Machine-learning estimates, not calculations

rhombohedral lithium metatantalate, iron interstitial migration, charge state +2; ML-r2SCAN; migration barrier: 1.51 eV
gallium monoarsenide (GaAs), complex formed by arsenic on the gallium site and the iron interstitial; surrogate HSE06; binding energy E_b (positive if bound) for As_Ga× + Fe_i× -> (As_Ga–Fe_i)×: 0.52 eV
alpha-quartz SiO2 (P3221), Sn on Si's site next to a vacancy of O; ML-estimated HSE06; binding energy E_b (positive if bound) for Sn_Si′ + V_O× -> (Sn_Si–V_O)′: 1.89 eV
alpha-beryllium monoxide, complex formed by lutetium on the beryllium site and a beryllium vacancy; ML-estimated HSE06; binding energy E_b (positive if bound) for Lu_Be• + V_Be′ -> (Lu_Be–V_Be)×: 1.71 eV
rutile germanium oxide, complex formed by lanthanum on the germanium site and the nitrogen interstitial; surrogate HSE06; binding energy E_b (positive if bound) for La_Ge× + N_i•• -> (La_Ge–N_i)••: 1.45 eV
InGaAs2 (P-4m2), W migration by the interstitial mechanism, ordered zinc-blende, charge +2; ML-r2SCAN; migration barrier: 0.96 eV
sinoite (disilicon dinitride oxide), complex formed by tungsten on the silicon site and yttrium on the silicon site; ML-HSE06; binding energy E_b (positive if bound) for W_Si′′ + Y_Si′ -> (W_Si–Y_Si)′′′: -0.82 eV
sapphire (aluminium oxide), complex formed by tantalum on the aluminum site and the beryllium interstitial; ML-predicted HSE06 (remark: shallow levels aren't counted); charge-state transition level (0/-1) under the CBM: 1.05 eV